# Machine-learning estimates for real and hypothetical materials (not calculations)

1. Ac(OH)S (P3m1): ML-DFT-r2SCAN (remark: without LO-TO splitting) top zone-centre optical mode 3185 cm-1
2. KEuMo2O8 (P-1): ML-DFT-r2SCAN (remark: without LO-TO splitting) top zone-centre optical mode 945 cm-1
3. CsInAs (Immm): ML-r2SCAN+rVV10 (remark: without LO-TO splitting) top zone-centre optical mode 202 cm-1
4. D8m V5Si3: ML-DFT-r2SCAN (remark: without LO-TO splitting) top zone-centre optical mode 521 cm-1
5. LuAl3O6 (Pnma): ML-DFT-r2SCAN (remark: without LO-TO splitting) top zone-centre optical mode 848 cm-1
6. RbCrSnO4 (Pm): ML-r2SCAN+U (remark: without LO-TO splitting) top zone-centre optical mode 664 cm-1
7. K3MoO3(NO4) (C2/m): ML-DFT-r2SCAN (remark: without LO-TO splitting) top zone-centre optical mode 1350 cm-1
8. PrLuHfS5 (P3): ML-HSEsol (remark: without LO-TO splitting) top zone-centre optical mode 370 cm-1